At the ML-HSE06 level, an Y atom occupying a N lattice site in orthorhombic PNF2 (space group No. 36) (remark: further charges may be stable) shows a transition level above valence band (0/-1) of 5.72 eV.
According to ML-r²SCAN+rVV10 with HSE06 band edges, an interstitial H atom in monoclinic AlS2 (space group No. 14) (remark: further charges may be stable) has a transition level above valence band (0/-1) of 1.53 eV.
At the ML-DD-RSH-CAM level, Cu on Hg's site in HgCd3Te4 (space group I-42m) (remark: further charges may be stable) shows a transition level above valence band (0/-1) of 0.38 eV.
According to ML-HSE06, Cr on Nb's site in Cu6NbVTe8 (space group P-42m) (remark: further charges may be stable) has a transition level above valence band (0/-1) of 0.44 eV.
According to ML-HSE06, N on Se's site in YAgSe2 (space group P212121) (remark: further charges may be stable) has a transition level above valence band (0/-1) of 0.03 eV.
According to ML-HSE06, Pd on the La site in monoclinic PdMgLa2Se6 (space group No. 14) (remark: further charges may be stable) has a transition level above valence band (0/-1) of 0.21 eV.
According to ML-HSE06, a missing Cd atom in orthorhombic Cd3Cs2Te4 (space group No. 72) (remark: further charges may be stable) has a transition level above valence band (0/-1) of 0.68 eV.
According to ML-HSE06, Au on Sr's site in SrMo4O8(AsO4)2 (space group I-42m) (remark: further charges may be stable) has a transition level above valence band (0/-1) of 1.64 eV.
At the ML-r²SCAN with HSE06 band edges level, an Al atom occupying a Hf lattice site in alpha-hafnium tungstate (remark: further charges may be stable) shows a transition level above valence band (0/-1) of 1.72 eV.
At the ML-DD-RSH-CAM level, N on S's site in Rb2Cu2CrS4 (space group P21) (remark: further charges may be stable) shows a transition level above valence band (0/-1) of 1.47 eV.
At the ML-r²SCAN with HSE06 band edges level, Mg on Ga's site in GaAlO3 (space group R32) (remark: further charges may be stable) shows a transition level above valence band (0/-1) of 1.28 eV.
At the ML-HSE06 level, Ni on Mg's site in MgZn3Se4 (space group P-43m) (remark: further charges may be stable) shows a transition level above valence band (0/-1) of 2.04 eV.
At the ML-DD-RSH-CAM level, N vacancy in Be2AlPN4 (space group Pmn21) (remark: further charges may be stable) shows a transition level above valence band (0/-1) of 5.11 eV.
At the ML-r²SCAN with HSE06 band edges level, an Al atom occupying a Hf lattice site in triclinic SnHf3Sr4O12 (space group No. 2) (remark: further charges may be stable) shows a transition level above valence band (0/-1) of 1.16 eV.
According to ML-HSE06, a N atom occupying a S lattice site in monoclinic Ga2S3 (gallium sesquisulfide) (space group No. 9) (remark: further charges may be stable) has a transition level above valence band (0/-1) of 0.56 eV.
According to ML-r²SCAN with HSE06 band edges, Cd on the S site in orthorhombic CdDy2S4 (space group No. 62) (remark: further charges may be stable; 4f levels left out) has a transition level above valence band (0/-1) of 3.04 eV.